{"formula": "ordered Ba₀.₅Sr₀.₅WO₄", "sg": "I4̄", "xc": "ML-r²SCAN", "estimated energy band gap [eV]": 5.02}
{"formula": "Cmmm Nb5B6(010) on F-43m ErNiSb(110)", "xc": "ML-r2SCAN+rVV10", "remark": "this method failed a lab check", "ideal work of separation (W_sep) [J/m2]": 3.07}
{"formula": "β-Al0.25In0.25Ga1.5O3/β-Al0.5Ga1.5O3 on β-Al1.5In0.25Ga0.25O3(−201)", "xc": "an ML model of a dielectric-dependent hybrid + SOC", "remark": "this method failed a lab check", "CBO (β-Al₀.₅Ga₁.₅O₃ relative to β-Al₀.₂₅In₀.₂₅Ga₁.₅O₃) [eV]": 0.27}
{"formula": "In₂S₃(001)/CaO(100) stack", "xc": "ML-r2SCAN+rVV10", "remark": "this method failed a lab check", "ideal work of separation (W_sep) [J/m2]": 0.70}
{"formula": "a-InZnMgGeOx (In:Zn:Mg:Ge = 53:23:18:6)", "xc": "ML-r²SCAN", "remark": "a learned potential made the glass", "ε(0)": 14.0}
{"formula": "a-Ge–Te–Se (33 at.% Ge, 21 at.% Te and 46 at.% Se)", "xc": "ML-r2SCAN with HSE06's shift", "remark": "a learned potential made the glass; this method failed a lab check", "estimated Tauc-plot optical bandgap [eV]": 1.02}
{"formula": "a-Ti–Te–Se (44 at.% Ti, 43 at.% Te and 13 at.% Se)", "xc": "ML-r2SCAN+rVV10", "remark": "a learned potential made the glass", "formation energy [eV atom⁻¹]": -0.60}
{"formula": "Zn2MnTe3", "sg": "Pnma", "xc": "ML-HSE", "estimated energy band gap [eV]": 2.50}
{"formula": "a-Si-Sr-Mg-O-N (cation ratio Si:Sr:Mg = 63:33:4, N/(N+O) = 0.31)", "xc": "ML-r²SCAN", "remark": "a learned potential made the glass", "estimated bandgap with tail states [eV]": 3.31}
{"formula": "Fe₈Na₅O₄₀Rh₉Ti₆", "sg": "P4₁2₁2", "xc": "ML-r2SCAN+U", "K0 [GPa]": 171}
{"formula": "a-ZnZrInOx (Zn:Zr:In = 37:32:31)", "xc": "ML-r²SCAN", "remark": "a learned potential made the glass", "ε(0)": 18.1}
{"formula": "AuOs₂₁Sn₃₈Y₁₄", "sg": "P3m1", "xc": "ML-r²SCAN", "K0 [GPa]": 119}